{"formula": "Ca4RhSe3 (calcium rhodium selenide)", "sg": "I-43m", "case": "(310)-oriented surface", "xc": "ML-r2SCAN", "vacuum work function [eV]": 2.90}
{"formula": "Fd-3m C(100) on P-31m CdAs2O6(10-12)", "xc": "ML-r2SCAN+rVV10", "remark": "this method failed a lab check", "work of separation [J/m²]": 2.45}
{"formula": "K9Al4As7 (potassium aluminum arsenide)", "sg": "Cmce", "xc": "ML-r2SCAN+rVV10", "G [GPa]": 14.4}
{"formula": "RbNaTlSb", "sg": "R3m", "case": "Tl on Na's site", "xc": "ML-HSE06", "remark": "further charges may be stable", "transition level ε(1+/0) measured from the VBM [eV]": 0.27}